| Formula | Space group | Theory | Predicted band gap including spin-orbit coupling [eV] |
|---|---|---|---|
| Sr2Cu3TePbF13 | P4/nmm | ML-hybrid DFT (HSE06) | 0.87 |
| ordered Ca0.75Sr0.25Te | Pmn21 | ML-hybrid DFT (HSE06) | 2.53 |
| Ac2Hf2O7 | Ibam | ML-DFT (r2SCAN) | 4.55 |
| Ag3I2Br | P3m1 | ML-r²SCAN+rVV10 | 1.35 |